Output of a DFT surrogate for known or invented materials (not first-principles results):

Within ML-r2SCAN with HSE06 band edges, the Nb vacancy (V_{Nb}) in NbTiLaO₆ (Pna2₁, #33) (remark: further charges may be stable) is found to have a transition level above valence band (0/-1) of 1.7 eV.
Within ML-r2SCAN+rVV10, a Pd(111) contact to 1L SnS is found to have a unrelaxed work of separation of 2.0 J/m².
Within ML-HSE06 hybrid DFT, Ca₄SiGe₃As₈S₂₄ (R3, #146) is found to have a predicted band gap of 2.7 eV.
Within ML-r2SCAN+rVV10, Cd₃As₂O₈ (P2₁/c, #14) is found to have a predicted band gap of 2.4 eV.
Sn₄In₈TiZn₃As₁₆ (I4̄m2, #119) was studied in ML-HSE06 hybrid DFT, where its predicted band gap equals 0.2 eV.
Within ML-r2SCAN+rVV10, Ca₄SbNTe(001) (P4/nmm, #129) is found to have an ionization potential of 3.8 eV.
Within ML-r2SCAN meta-GGA, a neutral Se vacancy in Cr9Se2 (Cmc21) (Se-rich) is found to have a formation energy of 2.4 eV.
Within ML-r2SCAN with HSE06 band edges, a substitutional Li impurity at the Be site (Li_{Be}) in CdBeGe₂P₄ (I4̄2m, #121) (remark: further charges may be stable) is found to have a transition level above valence band (0/-1) of 0.0 eV.
Rh₃Hf₄H₁₂(100) (Im3̄m, #229) was studied in ML-r2SCAN meta-GGA, where its surface energy equals 1.2 J/m².
a film of TaAl₃ on InAs(001) was studied in ML-r2SCAN meta-GGA, where its interface energy equals 1.1 J/m².
Within ML-r2SCAN, quasi-harmonic to first order, Pm₃O₃N (P6₃/m, #176) is found to have a mean linear thermal expansion at 300 K by r2SCAN of 7 10⁻⁶/K.
Within ML-r2SCAN with HSE06 band edges, a substitutional Cl impurity at the O site (Cl_{O}) in AlSiO₃ (P3̄1m, #162) (remark: further charges may be stable) is found to have a transition level above valence band (+1/0) of 4.5 eV.